Estimates from a network trained on simulations

Task: estimate the ML-r2SCAN+rVV10 with HSE06 band edges result for the interface between Re(0001) and LiF(001).
Answer: electron barrier 6.4 eV

Task: estimate the ML-r2SCAN+rVV10 with HSE06 band edges result for the interface between Al(001) and KBr(110).
Answer: electron barrier 2.4 eV

Task: estimate the ML-r2SCAN+rVV10 with HSE06 band edges result for the interface between Pd(001) and diamond-type C(001).
Answer: electron barrier 4.5 eV

Task: estimate the ML-r2SCAN+rVV10 with HSE06 band edges result for the interface between Pb(001) and LaScO3(010).
Answer: electron barrier 2.7 eV

Task: estimate the ML-r2SCAN+rVV10 with HSE06 band edges result for Au(111) on YOF(0001) (rhombohedral oxyfluoride structure).
Answer: electron barrier 4.1 eV

Q: What does ML-r2SCAN+rVV10 with HSE06 band edges give for CuZn(110) on LaScO3(010) (orthorhombic perovskite structure)?
A: The electron barrier is 3.0 eV.

Q: What does ML-r2SCAN+rVV10 with HSE06 band edges give for the interface between Re(0001) and BaO(110)?
A: The electron barrier is 0.3 eV.

Q: What does ML-r2SCAN+rVV10 with HSE06 band edges give for the interface between Rh(001) and CeO2(111)?
A: The electron barrier is 0.9 eV.

Q: What does ML-r2SCAN+rVV10 with HSE06 band edges give for the interface between Sb(0001) and SrMoO4(112)?
A: The electron barrier is 1.3 eV.

Q: What does ML-r2SCAN+rVV10 with HSE06 band edges give for the interface between Ir(001) and LiCl(001)?
A: The electron barrier is 4.2 eV.

Q: What does ML-r2SCAN+rVV10 with HSE06 band edges give for the interface between Al3Sc(111) and Hf-terminated SrHfO3(010)?
A: The electron barrier is 1.9 eV.

Task: estimate the ML-r2SCAN+rVV10 with HSE06 band edges result for V(110) on ZnO(11−20) (wurtzite structure).
Answer: electron barrier -0.3 eV